# Machine-learning estimates for materials that may not exist (not simulated directly)

* amorphous Nb18In10Te43Se29: ML-r2SCAN meta-GGA (remark: a learned potential made the glass) static dielectric constant 23.0
* amorphous In54Zn38Ga8 oxide: ML-r2SCAN meta-GGA (remark: a learned potential made the glass) static dielectric constant 14.7
* amorphous Si74Al16Co10 oxide: ML-r2SCAN meta-GGA (remark: a learned potential made the glass) static dielectric constant 4.56
* amorphous 54.5La2O3–24.1Ta2O5–21.4SiO2 (mol%): ML-r2SCAN meta-GGA (remark: a learned potential made the glass) static dielectric constant 20.7
* amorphous 42.4Ta2O5–17.6Al2O3–35.2WO3–4.8TiO2 (mol%): ML-r2SCAN meta-GGA (remark: a learned potential made the glass) static dielectric constant 12.8
* amorphous Mo79Nb21 oxide: ML-r2SCAN meta-GGA (remark: a learned potential made the glass) static dielectric constant 15.3
* amorphous 53.8Nb2O5–27.7HfO2–18.5SiO2 (mol%): ML-r2SCAN meta-GGA (remark: a learned potential made the glass) static dielectric constant 17.9
* amorphous S42H48O10 (mass density 1.844 g cm⁻³): ML-r2SCAN meta-GGA (remark: a learned potential made the glass) static dielectric constant 5.77
* amorphous Sn55Sb32P13 oxide: ML-r2SCAN meta-GGA (remark: a learned potential made the glass) static dielectric constant 13.0
* amorphous La75B16Zr9 oxide: ML-r2SCAN meta-GGA (remark: a learned potential made the glass) static dielectric constant 23.7
* amorphous Sb67As16Si6Se11: ML-r2SCAN meta-GGA (remark: a learned potential made the glass) static dielectric constant 36.6
* amorphous Al81C14H5 (mass density 2.175 g cm⁻³): ML-r2SCAN meta-GGA (remark: a learned potential made the glass) static dielectric constant 15.7
* amorphous 85.2Al2O3–14.8ZrO2 (mol%): ML-r2SCAN meta-GGA (remark: a learned potential made the glass) static dielectric constant 9.6
* amorphous 84ZrO2–10.5Al2O3–5.5HfO2 (mol%): ML-r2SCAN meta-GGA (remark: a learned potential made the glass) static dielectric constant 21.1
* amorphous As18Ge13Te69: ML-r2SCAN meta-GGA (remark: a learned potential made the glass) static dielectric constant 26.1
* amorphous 27.9Al2O3–44.3HfO2–15Nb2O5–12.9PbO (mol%): ML-r2SCAN meta-GGA (remark: a learned potential made the glass) static dielectric constant 16.0
* amorphous Y43In32N25 oxynitride with 50% N: ML-r2SCAN meta-GGA (remark: a learned potential made the glass) static dielectric constant 19.1
* amorphous Ni42N58 (mass density 2.342 g cm⁻³): ML-r2SCAN meta-GGA (remark: a learned potential made the glass) static dielectric constant 15.9
* amorphous 96.4ZrO2–3.6Sc2O3 (mol%): ML-r2SCAN meta-GGA (remark: a learned potential made the glass) static dielectric constant 24.0
* amorphous Te64B36 oxide: ML-r2SCAN meta-GGA (remark: a learned potential made the glass) static dielectric constant 15.9
* amorphous 70.9Al2O3–29.1ZrO2 (mol%): ML-r2SCAN meta-GGA (remark: a learned potential made the glass) static dielectric constant 11.0
* amorphous 83ZnO–17BaO (mol%): ML-r2SCAN meta-GGA (remark: a learned potential made the glass) static dielectric constant 12.8
* amorphous As32S68: ML-r2SCAN meta-GGA (remark: a learned potential made the glass) static dielectric constant 7.7
* amorphous 42.5CaO–26.8SiO2–11.7Al2O3–19ZrO2 (mol%): ML-r2SCAN meta-GGA (remark: a learned potential made the glass) static dielectric constant 11.1
* amorphous 95Ga2O3–5Bi2O3 (mol%): ML-r2SCAN meta-GGA (remark: a learned potential made the glass) static dielectric constant 11.8
* amorphous Ge57Te43: ML-r2SCAN meta-GGA (remark: a learned potential made the glass) static dielectric constant 29.7
* amorphous Ge37Te22Se38S3: ML-r2SCAN meta-GGA (remark: a learned potential made the glass) static dielectric constant 14.4
* amorphous 58.2ZrO2–36SiO2–5.8Al2O3 (mol%): ML-r2SCAN meta-GGA (remark: a learned potential made the glass) static dielectric constant 13.1
* amorphous Hf52Ta25Nb23 oxide: ML-r2SCAN meta-GGA (remark: a learned potential made the glass) static dielectric constant 19.3
* amorphous Si12Ag16Sb5Se67: ML-r2SCAN meta-GGA (remark: a learned potential made the glass) static dielectric constant 15.1
* amorphous 66.3SiO2–22.7B2O3–6.1TiO2–4.9BaO (mol%): ML-r2SCAN meta-GGA (remark: a learned potential made the glass) static dielectric constant 4.40
* amorphous Mg0.57P0.32Sc0.11O0.629N0.604: ML-r2SCAN meta-GGA (remark: a learned potential made the glass) static dielectric constant 11.0